A fitted model's guesses for materials that may not exist

crystal  space group  theory  product of resistivity and mean free path [×10⁻¹⁶ Ω m²]
BiRhBa₂C  P4/mmm  ML-r²SCAN+rVV10  22.0
MgInPt  F4̄3m  ML-r2SCAN  9.6
Zn₂WTi  Fm3̄m  ML-r2SCAN  16.4
Sn₆Au₅Mg  Immm  ML-r2SCAN  13.0
Al₃Te  Cmc2₁  ML-r2SCAN  21.3
Cu₅Co₃AlSe₂S₁₃  R3m  ML-r2SCAN  35.8
Pt₈La₃Ge  R3m  ML-r2SCAN  22.8
Sr3Y3Mg25Ga3Pt6  P3m1  ML-r2SCAN  24.2
Ni5RuZn4  P4/mmm  ML-r2SCAN  10.6
Pt₅ZrMg₄  P4/mmm  ML-r2SCAN  12.7
Zr₃Nb₂Ge₄  P2₁/c  ML-r2SCAN  26.2
Bi₄Rh₃Sr₂  Fmmm  ML-r²SCAN+rVV10  34.4
PaNb2Fe8Sb4  C2/m  ML-r2SCAN  32.0
Y3VMg2  P4/mmm  ML-r2SCAN  30.7
ordered Hf₀.₇₅Zr₀.₂₅Nb₂  R3m  ML-r2SCAN  9.0
FePd5Pt2  Pbam  ML-r2SCAN  11.6